Estimates, from a fitted model

# ML-estimated enthalpy of formation [eV/at.]; ML-estimated volume modulus [GPa]; ML-estimated melting point [K]; ML-estimated Debye temperature [K]; ML-estimated highest phonon frequency [cm^-1]
phosphorus pentasulfide (P2S5) | -0.24, 10.4, 549, 210, 631
SZn6 | -0.24, 68, 877, 297, 286
SbS0.8Se0.2I | -0.31, 20.5, 682, 146, 300
TaSi3 | -0.39, 174, 2017, 555, 414
Li2La | -0.02, 20.8, 711, 205, 296
W3S2O12 | -1.8, 36.1, 837, 269, 1180
Sc2Si | -0.80, 86, 2161, 484, 331
BrSeSm | -2.2, 28.9, 1447, 176, 201
Rh4Br6O9 | -0.54, 48.1, 812, 246, 680
YPd2 | -0.8, 127, 1781, 268, 230
Al7S8 | -1.2, 52, 1269, 384, 443
Na2TiO3 | -2.7, 65, 1273, 469, 766
Na9TlO5 | -1.4, 46.7, 1047, 374, 400
neodymium dodecaboride (NdB12) | -0.30, 214, 2387, 995, 1107
LaGe2 (P4132) | -0.71, 71, 1521, 242, 222
KHoCs2Cl6 | -2.5, 18.5, 1151, 173, 281